Rough figures, taken from calculations and perturbed at random.

In the case of the V_Si-Pt_Si associate in Si, the lowest obtained energy ΔE_min at 5.45 Å defect spacing and charge -2, measured from the closest-pair configuration from approximate r2SCAN is 3.98 eV.
Approximate r2SCAN predicts the (4+/3+) defect level above the top of the valence band for Al on Sn's site next to N on O's site in rutile SnO2 (P42/mnm) (remark: Al_Sn–N_O(+3) has rearranged away from the named sites) to be about 0.1 eV.
With the approximate r2SCAN functional, the upper limit of the migration energy for three-dimensional diffusion for migration of the In interstitial in wurtzite BeO (P6_3mc, 3+ charge state) (remark: In r2SCAN a form with the displaced host atom further from the guest, or the host further rearranged, lies up to 0.2 eV below the lowest compact form) works out to about 2.47 eV.
Entry for a (10-12) grain boundary in Ru with S in hole 2: approximate r2SCAN (Ansatz, on a learned potential's structure, coarse mesh) segregation energy per defect = about -1.59 eV.
The entry for ZnSnP2(110) contacted by Ba3SnO(110) (remark: this method failed a lab check: a barrier's change between two metals on one substrate) records the approximate r2SCAN+rVV10 with HSE06 band edges n-type Schottky barrier as 0.4 eV.
If you need the energy barrier for migration along [0 1 0] for migration of the Nb_Ni–V_Ni pair in orthorhombic NiSi (Pnma), approximate r2SCAN gives 2.23 eV.
For the lowest obtained energy ΔE_min at 4.6 Å defect spacing and charge +2, measured from the closest-pair configuration for the Sb_Si-P_Ge associate in zinc-blende Si0.5Ge0.5 (compositionally ordered alloy) (remark: P_Ge–Sb_Si(+2) can rearrange into a lower defect), the approximate r2SCAN value is -0.1 eV.
As for SiO2 with a Sr3Lu overlayer (remark: a learned potential made the glass), the rigid work of separation with approximate r2SCAN comes out at about 2.5 J/m².
The approximate r2SCAN+rVV10 with HSE06 band edges number for the VBM of the bottom layer relative to the top layer of a vertical Mo0.5W0.5Se2/WSe2 heterostructure of monolayers (remark: this method failed a lab check: barrier for holes) is 0.19 eV.
Result for scandium substituted for aluminum or gallium at the interface between Al0.5Ga0.5As and the GaAs(001) substrate (1.56×10¹⁴/cm²), approximate HSE06 level, interface segregation energy with respect to a bulk-like site in Al0.5Ga0.5As: about 0.03 eV.
